Estimates for ideal, clean interfaces

* ZrTe(10-11) on top of Pt2B(0001): estimated r²SCAN+rVV10 work of separation 3.27 J/m2
* TaB2(10-11) on top of SnSb2Te4(0001): estimated r²SCAN+rVV10 (remark: this method failed a lab check: work of separation) work of separation 0.76 J/m2
* AgInO2(01-12) on top of GaF3(01-12): estimated r²SCAN+rVV10 work of separation 0.77 J/m2
* Fddd TiSi2(111) on I4/mcm SrS2(100): estimated r²SCAN+rVV10 (remark: this method failed a lab check: work of separation) work of separation 1.54 J/m2
* Fm-3m Th(111) on Im-3m Nb(100): estimated r²SCAN+rVV10 work of separation 3.25 J/m2
* Ta(100) on top of Cu(110): estimated r²SCAN+rVV10 work of separation 4 J/m2
* CsPbF3(110) on top of AgBr(100): estimated r²SCAN+rVV10 work of separation 0.37 J/m2
* Sc(0001) on VSi-ended V3Si(001) (A15 type): estimated r²SCAN+rVV10 (remark: this method has passed no lab check, and failed one on pairs that react) work of separation 3.76 J/m2